- CsInSn$_{1.98}$Ge$_{0.02}$Se$_{6}$: ML-estimated fundamental band gap ~ 1.85 eV
- Na5IO6: ML-estimated fundamental band gap ~ 3.57 eV
- FeC$_{2}$(SeN)$_{2}$: ML-estimated fundamental band gap ~ 2.98 eV
- As$_{0.98}$Ga$_{0.02}$: ML-estimated fundamental band gap ~ 0.49 eV
- C2/m Te$_{4}$Rh$_{3}$: ML-estimated atomic volume Ω ~ 20.4 Å³
- In$_{2}$NiS$_{3.72}$Te$_{0.28}$: ML-estimated fundamental band gap ~ 1.23 eV
- Hf2Pd3Si5: ML-estimated Debye temperature ~ 529 K
- the lithium gadolinium zinc selenide LiGdZnSe$_{3}$: ML-estimated fundamental band gap ~ 2.52 eV